A fitted model's guesses for possibly hypothetical materials (not simulated directly).

BL Ge5S2I6 / ML-r2SCAN+rVV10 (remark: this method failed a lab check) / work of separation: 0.24 J/m²
bilayer AlSnSe3 / ML-r2SCAN+rVV10 (remark: this method failed a lab check) / work of separation: 0.27 J/m²
bilayer Ni3S2O6Br2 / ML-r2SCAN+rVV10 (remark: this method failed a lab check) / work of separation: 0.26 J/m²
bilayer HfZrS6 / ML-r2SCAN+rVV10 (remark: this method failed a lab check) / work of separation: 0.32 J/m²
BL CaSb2S4 / ML-r2SCAN+rVV10 (remark: this method failed a lab check) / work of separation: 0.30 J/m²
bilayer AuCl2 / ML-r2SCAN+rVV10 (remark: this method failed a lab check) / work of separation: 0.23 J/m²
BL LuInP2Se6 / ML-r2SCAN+rVV10 (remark: this method failed a lab check) / work of separation: 0.25 J/m²
BL ZrTeSe4 / ML-r2SCAN+rVV10 (remark: this method failed a lab check) / work of separation: 0.27 J/m²
BL LiAsH2O2 / ML-r2SCAN+rVV10 (remark: this method failed a lab check) / work of separation: 0.19 J/m²
BL HfZrSe4 / ML-r2SCAN+rVV10 (remark: this method failed a lab check) / work of separation: 0.29 J/m²
BL PtTeCl / ML-r2SCAN+rVV10 (remark: this method failed a lab check) / work of separation: 0.34 J/m²
BL Ta3Br8 / ML-r2SCAN+rVV10 (remark: this method failed a lab check) / work of separation: 0.24 J/m²